According to ML-r2SCAN+rVV10, cobalt(0001) on vanadium pentoxide (001) (remark: this method failed a lab check) has a work of separation of 1.27 J/m2. According to ML-r2SCAN+rVV10, hafnium(0001) on hafnium silicate (100) (remark: this method failed a lab check) has a work of separation of 1.71 J/m2. According to ML-r2SCAN+rVV10, Ga(010) on NbC(001) (rock salt structure) (remark: this method failed a lab check) has a work of separation of 1.56 J/m2. According to ML-r2SCAN+rVV10, zinc(0001) on La-terminated lanthanum oxyorthosilicate (010) (remark: this method failed a lab check) has a work of separation of 0.67 J/m2. At the ML-r2SCAN+rVV10 level, CuPd(110) on aluminum nitride (11−20) (remark: this method failed a lab check) shows a work of separation of 2.12 J/m2. At the ML-r2SCAN+rVV10 level, palladium(111) on magnesium fluoride (101) (remark: this method failed a lab check) shows a work of separation of 0.59 J/m2. According to ML-r2SCAN+rVV10, Cd(0001) on VC(001) (rock salt structure) (remark: this method failed a lab check) has a work of separation of 1.07 J/m2. According to ML-r2SCAN+rVV10, palladium(111) on hafnium nitride (110) (remark: this method failed a lab check) has a work of separation of 4.25 J/m2. According to ML-r2SCAN+rVV10, aluminum(001) on pentatitanium trisilicide (10−10) (remark: this method failed a lab check) has a work of separation of 2.83 J/m2. At the ML-r2SCAN+rVV10 level, iridium(001) on Co-terminated cobalt monosilicide (111) (remark: this method failed a lab check) shows a work of separation of 4.73 J/m2. At the ML-r2SCAN+rVV10 level, strontium(111) on zirconium nitride (001) (remark: this method failed a lab check) shows a work of separation of 1.06 J/m2. According to ML-r2SCAN+rVV10, beryllium(0001) on potassium bromide (110) (remark: this method failed a lab check) has a work of separation of 0.28 J/m2.